Estimates for ideal, clean interfaces

compound, functional, remark, ideal work of separation [J/m²]
orthorhombic Ag2BaSnS4(010) with a rhombohedral TlSbTe2(01-12) overlayer, ML-predicted r²SCAN+rVV10, -, 0.45
P4/nmm AgLaOS(001) on Pbam PbZrO3(001), ML-predicted r²SCAN+rVV10, -, 1.27
film of Cu(111) on Sr-terminated orthorhombic perovskite-structured SrSnO3(010), ML-predicted r²SCAN+rVV10, this method failed a lab check: a work of adhesion's change between two substrates, 1.07
rhombohedral Pd20Te7(01-12) with a cubic ZrRh3(100) overlayer, ML-predicted r²SCAN+rVV10, -, 3.54